Learned estimates of DFT results for possibly hypothetical materials:

With ML-r²SCAN with HSE06 band edges, we obtain for an O self-interstitial in Ba6SnO8 (barium tin oxide) in Fm-3m, No. 225 (at the allowed chemical potentials that minimize its formation energy) (remark: further charges may be stable) a defect formation energy E^f for a mid-gap Fermi level of 0.8 eV. With ML-r²SCAN with HSE06 band edges, we obtain for a Ti atom occupying a Ca lattice site in orthorhombic dicalcium stannide (at the allowed chemical potentials that minimize its formation energy) (remark: further charges may be stable) a defect formation energy E^f for a mid-gap Fermi level of 1.0 eV. Calculations on a vacancy on the Na sublattice in NaCd2AlS4 (sodium cadmium aluminum sulfide) in Pmn21, No. 31 (at the allowed chemical potentials that minimize its formation energy) with ML-r²SCAN with HSE06 band edges (remark: further charges may be stable) yield a defect formation energy E^f for a mid-gap Fermi level of 0.6 eV. Calculations on the Li interstitial in BaV2TeO8 in P21/c, No. 14 (at the allowed chemical potentials that minimize its formation energy) with ML-r²SCAN with HSE06 band edges (remark: further charges may be stable) yield a defect formation energy E^f for a mid-gap Fermi level of 0.4 eV. With an ML model of the study of a defect (r²SCAN+rVV10, against HSE06's band edges), we obtain for the H interstitial in Be3ZnTe4 (beryllium zinc telluride) in P-43m, No. 215 (remark: further charges may be stable) an energy of formation of the defect with the Fermi energy at the gap centre, in the growth limit that favours it of 1.7 eV. With ML-r²SCAN+rVV10 with HSE06 band edges, we obtain for In on the Ag site in AgInGeS4 in I-4, No. 82 (at the allowed chemical potentials that minimize its formation energy) (remark: further charges may be stable) a defect formation energy E^f for a mid-gap Fermi level of 0.9 eV. With ML-r²SCAN with HSE06 band edges, we obtain for an Al atom occupying a Mg lattice site in ordered Mg0.5Zn0.5O in P3m1, No. 156 (at the allowed chemical potentials that minimize its formation energy) (remark: further charges may be stable) a defect formation energy E^f for a mid-gap Fermi level of -1.0 eV. Calculations on a Fe atom occupying an Al lattice site in ordered In0.25Al0.75As in P-43m, No. 215 with an ML model of the study of a defect (r²SCAN, against HSE06's band edges) (remark: further charges may be stable) yield an energy of formation of the defect with the Fermi energy at the gap centre, in the growth limit that favours it of 1.0 eV.